Estimates, from a fitted model

For each compound: ML-estimated band gap E_g [electron volts]; ML-estimated modulus of rigidity [GPa]
Sr₃B₂S₄: 2.6, 30.4
MnNaNO₃: 2.8, 18.3
SrMnP₂O₈: 2.1, 44.5
InBa₃O₄F: 4.1, 36.9
Cd₀.₇Hg₀.₃Te: 0.73, 14.5
Pd0.95Pt0.05S2: 0.69, 26.7
monoclinic NaAl₀.₉₅Fe₀.₀₅Si₂O₆ (space group C2/c, no. 15): 4.2, 84
ordered Hg₀.₅Mg₀.₅Te: 1.2, 13.1
K0.08Rb0.92NdTe2: 2.2, 16.4
Eu4S3O4: 1.8, 40.7
HgSrGeS₄: 3.0, 19.5
TePdIO: 1.0, 15.4
SmLaNb₂O₈: 4.5, 51
GeS₀.₅₁Se₀.₄₉: 1.3, 20.9
AuKSe4: 1.5, 9.6
K4BiSb3Se8: 1.0, 12.7
Eu(AlSe2)2: 2.8, 21.1
Sr1.88Ta14.25Re0.75O32: 0.52, 73
V₀.₀₄Ru₀.₉₆S₂: 1.3, 124
AlAs₀.₈₅P₀.₁₅: 2.1, 43.6
LiTiCuBO5: 2.6, 56
Eu₁.₈₅Gd₀.₁₅YbNbO₇: 3.7, 73
Er₂W₃O₁₂: 3.9, 35.7
orthorhombic CsPbBr₀.₅Cl₂.₅ (space group Pnma, no. 62): 2.8, 8.4
SnCs₂GeCl₆: 2.8, 8.6
Rb₂Zn₀.₆Cu₀.₄Cl₄: 2.8, 7.4
Bi₃AsNO₉: 3.1, 25.9
orthorhombic Cu₂CdSiS₃.₆Se₀.₄ (space group Pmn2₁, no. 31): 2.5, 28.0
hexagonal Dy₃Mg₀.₄₈Hg₀.₀₂SiS₇ (space group P6₃, no. 173): 2.7, 34.6
In₀.₁₁Ga₀.₈₉N: 2.9, 104
VNa₀.₀₁Ag₁.₉₉I₃O₁₁: 2.4, 16.7
CaCTeO₆: 4.6, 41.2